V₈Y₇AsO₃₂ [I4̄] was studied in ML-DFT (r2SCAN), where its predicted band gap Eg equals 2.35 eV.